Surrogate-model predictions

* Cu3Au(100) on cubic C(110): estimated r2SCAN+rVV10 (remark: this method failed a lab check: work of separation) work of separation 3.4 J/m2
* P4/nmm TaMoN(001) on P63/mmc NiSb(10-10): estimated r2SCAN+rVV10 work of separation 1.3 J/m2
* YRh2(110) on cubic GaN(110): estimated r2SCAN+rVV10 (remark: this method failed a lab check: work of separation) work of separation 2.8 J/m2
* Ca4Bi2O(001) on NaTlO2(10-14): estimated r2SCAN+rVV10 work of separation 1.1 J/m2